Estimates for ideal, clean interfaces

## MgCu2-type YPt2(100)/tetragonal Zr3Ge(100)
ML-r2SCAN+rVV10 results
ideal work of separation: 3.71 J/m²

## tetragonal Fe2B(101)/hexagonal GaN(10-10)
ML-r2SCAN+rVV10 results
remark: this method failed a lab check: work of separation
ideal work of separation: 2.3 J/m²